Approximate values: calculated results with some random noise added.

As for the O-doped Mo Σ3(111) grain boundary (interstitial site 2, 2-fold supercell), the grain boundary segregation energy per defect with approximate r2SCAN comes out at -2.44 eV.
The approximate HSE06 prediction for the association energy ((In_{Hf}-Si_{Hf}) (q = +1) from In_{Hf} (q = 0) + Si_{Hf} (q = +1), positive means attraction) of the indium–silicon complex (In_{Hf}–Si_{Hf}) in monoclinic hafnium(IV) oxide (P2₁/c) (remark: the host may rearrange around In_Hf–Si_Hf(+1)) is about 0.73 eV.
The approximate r²SCAN with HSE06 band edges number for the φBp of the GaSb(001)–Y₅Sn₃ interface (remark: this method failed its lab check) is -0.06 eV.
Result for the gallium–indium complex (Ga_{As}–In_{Ga}) in gallium monoarsenide, approximate r2SCAN level, double acceptor level (−1/−2) above Ev: 0.8 eV.
As for a Σ5(100) twist grain boundary in Co with F at interstitial site 3, substitutional C at the open site and substitutional B at the compressed site, the grain boundary segregation energy per defect with approximate r²SCAN (Ansatz, mesh ang: 32) comes out at about -1.4 eV.
Estimated metastable acceptor level (0/−1) below Ec for C on O's site next to Zn on Al's site in alpha-Al2O3 (R-3c) (approximate HSE06): 5.43 eV.
When N substituting for As or P at the In₀.₅Al₀.₅As/InP(001) interface (1.43·10¹⁴ at./cm²) is treated with approximate HSE06, the energy to transfer the dopant from the In₀.₅Al₀.₅As interior to the interface is about 0.2 eV.
In the approximate r2SCAN description of migration of the Sn_{Al}–V_{Al} pair in aluminium, the activation energy of diffusion is 1.39 eV.
Entry for the a-HfSiO₄–crystalline WAlN₂ interface, interfacial oxygen 4.5 nm⁻² (remark: a learned potential made the glass): approximate r2SCAN unrelaxed work of separation = 4.00 J m-2.
Approximate r2SCAN predicts the ΔEm for migration in the (0 0 1) plane for interstitial beryllium (Beᵢ) diffusion in tetragonal tin(II) oxide (q = +2) to be about 0.80 eV.
Density functional theory with approximate r2SCAN puts the energy to transfer the dopant from the GaAs interior to the interface for interstitial Cu at the AlAs/GaAs(001) interface (0.78·10¹⁴ at./cm²) at -0.04 eV.
The approximate r2SCAN result for the ΔEm for 3D migration of vacancy-mediated vanadium diffusion on the silver sublattice in metallic silver is 0.2 eV.
